In place of calculations or measurements, all entries below give a machine-learned model's estimate of what the named method would yield. Some random noise has been added.

The interface segregation energy that ML-predicted r2SCAN assigns to interstitial Au at the boundary between Si(110) and a film of Ta5B6 (relaxed from COD 1511648) (remark: an idealized interface) is -2.3 eV.
The ML-predicted r2SCAN data give the dopant segregation energy (positive if the dopant prefers the semiconductor interior to every interface site) for one C atom in place of a host Si atom at the interface that Si(001) forms with CaGe (remark: an idealized interface) as 0.1 eV.
ML-predicted r2SCAN puts the interface segregation energy for one B atom in place of a host Si atom at the interface between Gd5Si3 (relaxed from COD 1533596) and Si(111) (remark: an idealized interface) at -0.85 eV.
Here the dopant segregation energy for the B_Si substitutional defect at an interface site in the Nb3Ge (A15)/SiGe(110) stack (remark: an idealized interface) is given by ML-predicted r2SCAN as -0.5 eV.
We report the ML-predicted r2SCAN segregation energy (best interface site versus semiconductor bulk, negative values favour pile-up) for substitutional Sn in the interfacial region of amorphous SnO2/Si(001) (remark: an idealized interface; a learned potential made the glass) as about -0.1 eV.
Property: solute segregation energy (energy with the dopant at its preferred interface site less that with it in the semiconductor); system: As substituting for Ge sitting between the Cr film and the Ge(001) surface (remark: an idealized interface); ML-predicted r2SCAN value: -1.4 eV.
For a system consisting of the Hf3Si2/Si(111) interface with the N interstitial (remark: an idealized interface), the ML-predicted r2SCAN segregation energy is -2.1 eV.
